ML estimates for known or invented materials (not simulated directly).

a W$_3$Nb gate electrode on a-HfSiO$_4$ was studied in ML-r2SCAN (remark: a learned potential made the glass; this method failed a lab check), where its WF_eff equals 4.14 eV. Within ML-r²SCAN+rVV10, potassium thioantimonate [I$\bar{4}$3m] is found to have a formation energy from the elements of -1.07 eV/atom. Within an ML model of a learned potential, amorphous Si$_{0.42}$Mg$_{0.38}$Y$_{0.2}$O$_{1.242}$N$_{0.186}$ is found to have a mass density (ρ) of 3.35 g cm⁻³. Gd$_8$Ga$_7$BO$_{24}$ [P$\bar{4}$2m] was studied in ML-HSE06, where its estimated bandgap equals 5.45 eV.